Machine-learning estimates, not calculations

| Compound | Space group | Case | Functional | Result |
|---|---|---|---|---|
| monoclinic HfO2 | P21/c | N on O's site next to a vacancy of O | ML-predicted HSE06 | E_bind for (N_O–Vac_O)[2−] formed from N_O[1−] + Vac_O[1−] (positive = bound) -0.17 eV |
| 4H-carborundum | - | interstitial N atom next to Mg replacing Si | ML-estimated HSE06 | E_bind for (Mg_Si–N_i)[2−] formed from Mg_Si[2−] + N_i[0] (positive = bound) 0.53 eV |